Surrogate-model predictions

{"compound": "Pm-3m HoTl(100) on I4/m Nb5Te4(110)", "method": "ML-r2SCAN+rVV10", "ideal work of separation (W_sep) [J/m2]": 1.84}